We used a machine-learned model to estimate what the named method would give for every value below; these are not calculations or measurements. Some random noise has been added.

The value we adopt for the ML-predicted r2SCAN+rVV10 interfacial work of separation (both surfaces relaxed, impurity retained by the one that binds it more strongly) of Tl(0001) in contact with W2C(111) across an interface containing Cl at 1.29 monolayer coverage (remark: this method has passed no lab check, and failed one on pairs that react) is 1.29 J/m².
Evaluating the relaxed interfacial work of separation for Nb(110) in contact with Nb2O5(111) across an interface containing 6.9e14 atoms/cm² of Cl (remark: this method failed a lab check: a work of adhesion's change between two substrates) with ML-predicted r2SCAN+rVV10 gives 0.5 J/m².
Estimated binding energy (positive if they attract) (between neutral defects) for a defect pair of Zr substituting for Ga and Ca substituting for Ga in 3C-gallium(III) phosphide (ML-predicted HSE): 2.1 eV.
The value we adopt for the ML-predicted HSE binding energy of the added interstitial of the Zn_i defect held at the vacancy-centred AlV cluster in diamond cubic Si (Fd-3m) (remark: all defects neutral) is about 4.1 eV.
The predicted interstitial detachment energy (cost of moving the added interstitial far from the cluster, all species neutral) for a vacancy whose nearest neighbours include three Se in α-Ge after capturing an interstitial Zn atom, using ML-predicted HSE, is 2.71 eV.
ML-predicted r²SCAN puts the best-site segregation energy (interface minus semiconductor interior) for the Mn_i defect at the NbPt2/Si(110) interface (remark: an idealized interface) at -0.9 eV.
For reference, the ML-predicted HSE binding energy (positive if they attract) (between neutral defects) for the (Sc_{Ga}–Zr_{i}) defect complex in gallium(III) arsenide is 0.9 eV.
For the binding energy (positive if they attract) (between neutral defects) of Sn replacing Si neighboring Li replacing Ge in zinc-blende SiGe (modeled as an ordered alloy), ML-predicted HSE yields about 1.17 eV.
Entry for LiF(001) coated with Ru(0001), with 1.2e15 Cl atoms per square centimetre at the boundary (remark: this method failed a lab check: a work of adhesion's change between two substrates): ML-predicted r2SCAN+rVV10 relaxed separation work (lower of the values for leaving the impurity on the film or on the substrate) = about 0.4 J/m².
Q: What is the ML-predicted HSE binding energy E<sub>b</sub> for neutral defects (positive means attraction) for the Li<sub>i</sub>–Ti<sub>Ge</sub> complex in germanium? A: about 0.85 eV.
System: diamond-cubic Ge (Fd-3m) containing Cu at an interstitial site attached to a cluster of four Mg substituted next to a vacancy; functional: ML-predicted HSE; interstitial trapping energy (energy before capture minus energy after, neutral charge states throughout): 1.9 eV.
The ML-predicted r²SCAN number for the segregation energy (dopant energy at the best interface site minus that inside the semiconductor) of the C_Si substitutional defect at the junction of Ta2C and Si(100) (remark: an idealized interface) is -0.5 eV.
